ML estimates (not calculations).

Ge$_{4}$Co$_{8}$Ga$_{3}$Y (#162) by ML-DFT-r2SCAN -> abs(P(E$_{F}$)) 2.9 %
VZn$_{13}$ (#136) by ML-DFT-r2SCAN -> abs(P(E$_{F}$)) 0.9 %
Mo$_{2}$SiO$_{7}$ (#127) by ML-r2SCAN+rVV10 -> abs(P(E$_{F}$)) 2.7 %
MnCuP$_{2}$ (#59) by ML-DFT-r2SCAN -> abs(P(E$_{F}$)) 0.1 %
CuCrMoO$_{6}$ (#149) by ML-r2SCAN+U -> abs(P(E$_{F}$)) 100.0 %
Th$_{3}$OsC$_{3}$ (#119) by ML-DFT-r2SCAN -> abs(P(E$_{F}$)) 3.4 %
ordered Co$_{2}$Ge$_{0.5}$Si$_{0.5}$ (#156) by ML-DFT-r2SCAN -> abs(P(E$_{F}$)) 33.6 %
ScAl$_{10}$Te$_{3}$Mo$_{2}$Au$_{7}$ (#29) by ML-r2SCAN+rVV10 -> abs(P(E$_{F}$)) 2.2 %
Th$_{3}$MoSi$_{5}$ (#43) by ML-DFT-r2SCAN -> abs(P(E$_{F}$)) 3.1 %
Sr$_{4}$Mn$_{3}$RuSi$_{4}$ (#115) by ML-DFT-r2SCAN -> abs(P(E$_{F}$)) 6.9 %
MnSnMo$_{2}$Al$_{3}$ (#166) by ML-DFT-r2SCAN -> abs(P(E$_{F}$)) 0.6 %
ScZr2V3N3 (Pmm2) by ML-DFT-r2SCAN -> abs(P(E$_{F}$)) 0.2 %